Surrogate-model predictions

Within estimated r²SCAN+rVV10, P63/mmc TaS2(0001) on Cmcm ScGe(111) is found to have a separation work of 1.21 J m-2.
Within estimated r²SCAN+rVV10, a hexagonal AlB2(10-12)/face-centered cubic Au(100) stack is found to have a separation work of 2.65 J m-2.
an orthorhombic BaAg2(112)/bixbyite Dy2O3(110) stack was studied in estimated r²SCAN+rVV10 (remark: this method failed a lab check: work of separation), where its separation work equals 1.17 J m-2.
Within estimated r²SCAN+rVV10, a C11b TaNi2(112)/CrB-type TaB(010) stack is found to have a separation work of 6.16 J m-2.
a cubic TiIr3(100)/cubic HfB12(111) stack was studied in estimated r²SCAN+rVV10, where its separation work equals 6 J m-2.
Within estimated r²SCAN+rVV10, a hexagonal Co(0001)/cubic SnTe(100) stack (remark: this method failed a lab check: work of separation) is found to have a separation work of 2.01 J m-2.
the N-terminated Ti3AlN(001) (antiperovskite type)/CuAu(101) interface was studied in estimated r²SCAN+rVV10 (remark: this method has passed no lab check, and failed one on pairs that react), where its ideal work of separation (W_sep) equals 2.47 J m-2.
a cubic YSe(100)/tetragonal LaCuOSe(102) stack was studied in estimated r²SCAN+rVV10 (remark: this method failed a lab check: work of separation), where its separation work equals 1.15 J m-2.
a rutile-type IrO2(101)/L12 VRh3(111) stack was studied in estimated r²SCAN+rVV10, where its separation work equals 3.86 J m-2.
a cubic ZnS(110)/rhombohedral BaSnF6(11-20) stack was studied in estimated r²SCAN+rVV10, where its separation work equals 0.26 J m-2.
a face-centered cubic Al(110)/tetragonal WSi2(001) stack was studied in estimated r²SCAN+rVV10, where its separation work equals 2.55 J m-2.
Within estimated r²SCAN+rVV10, Fd-3m Ge(110) on I-42d CuInS2(110) is found to have a separation work of 1.68 J m-2.
a tetragonal CuAu(101)/body-centered cubic Ta(110) stack was studied in estimated r²SCAN+rVV10, where its separation work equals 4.05 J m-2.
a cubic MnS(100)/tetragonal CuGaS2(110) stack was studied in estimated r²SCAN+rVV10, where its separation work equals 0.7 J m-2.
a cubic BaSnO3(110)/orthorhombic AgCuS(110) stack was studied in estimated r²SCAN+rVV10, where its separation work equals 0.78 J m-2.
a cubic ScS(100)/hexagonal Ru(10-10) stack was studied in estimated r²SCAN+rVV10, where its separation work equals 2.79 J m-2.
F-43m InAs(110) on P-62m NaO(10-10) was studied in estimated r²SCAN+rVV10, where its separation work equals 1.15 J m-2.
Within estimated r²SCAN+rVV10, the ZnWO4(010) (wolframite type)/Cu(111) interface (remark: this method failed a lab check: a work of adhesion's change between two substrates) is found to have an ideal work of separation (W_sep) of 0.75 J m-2.
a Chevrel-phase Mo3Te4(01-12)/tetragonal Mo5Ge3(110) stack was studied in estimated r²SCAN+rVV10, where its separation work equals 1.65 J m-2.
Pm-3m PdCu3(100) on P63/mcm Zr5Si3(10-10) was studied in estimated r²SCAN+rVV10, where its separation work equals 3.93 J m-2.
a trigonal Sb2Te(0001)/cubic YIr2(100) stack was studied in estimated r²SCAN+rVV10, where its separation work equals 2 J m-2.
P-3m1 SrMg2Sb2(10-11) on P41212 TeO2(101) was studied in estimated r²SCAN+rVV10, where its separation work equals 0.91 J m-2.
the Hf-terminated HfB2(0001) (aluminium diboride type)/Ga(010) interface was studied in estimated r²SCAN+rVV10 (remark: this method has passed no lab check, and failed one on pairs that react), where its ideal work of separation (W_sep) equals 3.68 J m-2.
Pm-3m ZrRu(100) on P212121 KAs(001) was studied in estimated r²SCAN+rVV10 (remark: this method failed a lab check: work of separation), where its separation work equals 2.66 J m-2.
a cubic TmAu(110)/C49 ZrSi2(021) stack was studied in estimated r²SCAN+rVV10, where its separation work equals 2.47 J m-2.
Within estimated r²SCAN+rVV10, a double perovskite Ca3WO6(10-1)/ReO3-type ScF3(110) stack is found to have a separation work of 1.94 J m-2.
Within estimated r²SCAN+rVV10, a monoclinic Ni3Sn4(100)/cubic Si(100) stack (remark: this method failed a lab check: work of separation) is found to have a separation work of 3.11 J m-2.
an orthorhombic ZrGe2(001)/β-DyH2(110) stack was studied in estimated r²SCAN+rVV10, where its separation work equals 1.6 J m-2.
Within estimated r²SCAN+rVV10, an orthorhombic SrN6(011)/cuprite Cu2O(110) stack is found to have a separation work of 0.93 J m-2.
Within estimated r²SCAN+rVV10, an orthorhombic V2B3(010)/AlB2-type ThNi2(0001) stack is found to have a separation work of 5.53 J m-2.
a monoclinic MoO2(100)/rhombohedral RbTbS2(10-14) stack was studied in estimated r²SCAN+rVV10 (remark: this method failed a lab check: work of separation), where its separation work equals 0.92 J m-2.
a tetragonal TaMoN(001)/hexagonal Hf5Ge3(10-10) stack was studied in estimated r²SCAN+rVV10, where its separation work equals 3.28 J m-2.